Machine-learning estimates, not calculations

Formula & Space group & System & Theory & Binding energy (> 0 is attractive) for neutral pair from neutral constituents [eV] \\
\hline
monoclinic HfO2 & P2_1/c & silicon–strontium defect pair (Si_O–Sr_Hf) & ML-HSE06 & 5.22 \\